Neural-network predictions for materials that may not exist (not calculations).

Compound & Symmetry & Functional & Result \\
\hline
triclinic Fe$_8$B$_{15}$C & P1 & ML-DFT (r2SCAN) & Drude plasma frequency calculated with r2SCAN 1.72 eV \\
orthorhombic Ca$_3$Co$_{10}$Tc$_7$Ni$_2$Ag$_2$ & Amm2 & ML-DFT (r2SCAN) & intraband plasma frequency 2.06 eV \\
Mg4Sc4Zn2Cu2O3 & R3m & ML-DFT (r2SCAN) & intraband plasma frequency 3.27 eV \\
rhombohedral CaCo$_3$Cu$_3$Pd$_3$Pt$_3$ & R$\bar{3}$m & ML-DFT (r2SCAN) & intraband plasma frequency 4.10 eV \\
monoclinic Mg$_4$Co$_3$Cr$_8$ & Pm & ML-DFT (r2SCAN) & intraband plasma frequency 1.79 eV \\
rhombohedral Y$_8$SnS$_3$Se$_4$ & R$\bar{3}$m & ML-DFT (r2SCAN) & intraband plasma frequency 3.57 eV \\
Pd3PrS4 & Pm-3n & ML-DFT (r2SCAN) & intraband plasma frequency 2.38 eV \\
orthorhombic Mg$_2$TiZn$_3$ & Pbcm & ML-DFT (r2SCAN) & intraband plasma frequency 3.25 eV \\
tetragonal Ni$_2$MgSi & P4/mmm & ML-DFT (r2SCAN) & intraband plasma frequency 6.39 eV \\
Cu2Se3 & Pnnm & ML-r²SCAN+rVV10 & intraband plasma frequency 3.23 eV \\
rhombohedral YCu$_6$ & R$\bar{3}$m & ML-DFT (r2SCAN) & intraband plasma frequency 5.13 eV \\
rhombohedral Y$_8$W$_3$Te$_4$O & R$\bar{3}$m & ML-r²SCAN+rVV10 & intraband plasma frequency 1.93 eV \\